Machine-learning estimates (not calculations)

ML-r2SCAN+rVV10 run on a-Zn0.28Ta0.17Si0.14Sb0.41 (remark: a learned potential made the glass) finished: Young's modulus = 62 GPa
ML-GW (G₀W₀@HSE06) run on AgIn3P2S2 (P-4m2) finished: estimated band gap = 1.38 eV
ML-r2SCAN with HSE06's shift run on amorphous As7Ge4Te89 (remark: a learned potential made the glass; this method failed a lab check) finished: estimated Tauc gap = 0.52 eV
ML-HSE06 run on AgAlGeS4 (I-4) finished: estimated band gap = 3.38 eV
an ML model of a dielectric-dependent hybrid with spin–orbit coupling run on β-Al0.5In0.25Ga1.25O3/β-Ga0.5Al1.5O3 heterojunction grown on β-Al0.75In0.5Ga0.75O3(010) (remark: this method failed a lab check) finished: hole barrier from the first layer into the second = 0.24 eV
ML-r2SCAN with HSE06 band edges run on La2Ni3/Si(001) stack, with In segregated at the interface (remark: this method failed a lab check) finished: electron barrier = 0.36 eV
ML-r2SCAN run on Li4Ag6Mg2As4S13 (I-42m), (110) facet finished: surface energy = 0.40 J/m2
ML-r2SCAN run on HfIr3/BAs(110) stack finished: interface energy = 1.18 J/m²
ML-r2SCAN run on YAu on diamond(001) finished: interface energy = 3.22 J/m²
ML-HSE06 run on Ni8Sn7Ge(BO3)16 (R-3) finished: electronic permittivity = 3.39
ML-HSE06 run on Ga2TeSe4 (Cccm) finished: electronic permittivity = 8.9
ML-r2SCAN+rVV10 with HSE06 band edges run on LuS(100) (Fm-3m)/Cu2ZnSiS4(110) (Pmn2_1) Schottky contact (remark: this method failed a lab check) finished: electron barrier = 0.63 eV
ML-r2SCAN+rVV10 run on a-GeOxNy (O:N = 66:34) (remark: a learned potential made the glass) finished: density = 4.33 g/cm³
an ML model of a dielectric-dependent hybrid with spin–orbit coupling run on SrSnO3/SrHf0.5Zr0.5O3 heterojunction grown on Ba0.5Pb0.5SnO3(001) (remark: this method failed a lab check) finished: hole barrier from the first layer into the second = -0.09 eV
an ML model of a learned potential run on a-Si0.39Se0.43S0.18 finished: density = 2.69 g/cm³
ML-r2SCAN run on Ta4NbGeB2 (I4/mcm) finished: estimated band gap = 0.00 eV
ML-r2SCAN+rVV10 run on Ca8Mn7Sn2Te14S3 (R3m), at 300 K finished: isotopically pure lattice thermal conductivity = 0.92 W/(m K)
ML-r2SCAN run on Ba2Pa2O7 (Cmcm) (remark: without LO-TO splitting) finished: top optical phonon = 734 cm-1
ML-r2SCAN run on W3Sn/a-HfO2 (remark: a learned potential made the glass; this method failed a lab check) finished: effective work function = 4.24 eV
ML-HSE06 run on SrCa2O3 (C2/m) finished: estimated band gap = 5.09 eV
ML-r2SCAN+rVV10 with HSE06 band edges run on monolayer h-BN on Cu3Au(111) (remark: this method failed a lab check) finished: electron barrier = 3.27 eV
ML-r2SCAN run on LiWMn2 (Fm-3m), (111) facet finished: surface energy = 1.81 J/m2
ML-r2SCAN+rVV10 run on Ge16H17NO (P21) finished: energy of formation = -0.04 eV/atom
ML-r2SCAN+rVV10 run on C6H12O14P2Zn (P-1) finished: mean electron mass = 7.3 m_e
ML-r2SCAN run on BaMgSn2 (P2_1/m) finished: plasma frequency = 2.49 eV
ML-r2SCAN+rVV10 run on LaRh(010) (Cmcm) grown on Cu3Al(001) (Pmmn) (remark: this method failed a lab check) finished: work of separation = 2.20 J/m²
ML-r2SCAN+rVV10 run on interface between Ag(001) and SrMoO3(110) (cubic perovskite type) (remark: this method failed a lab check) finished: work of separation = 1.07 J/m²
ML-r2SCAN+rVV10 run on a-Si0.07Se0.93 (remark: a learned potential made the glass) finished: formation energy = -0.01 eV/atom
ML-HSE06 run on K2Mn3F8 (C2/m) finished: estimated band gap = 4.47 eV
ML-r2SCAN run on C18H24N2O4Pd (P-1) (remark: without LO-TO splitting) finished: top optical phonon = 3204 cm-1
ML-r2SCAN run on NaAl4 (I4/mmm) finished: estimated band gap = 0.00 eV
ML-r2SCAN run on BaCuZn (P6_3/mmc), (10-12) facet finished: surface energy = 0.57 J/m2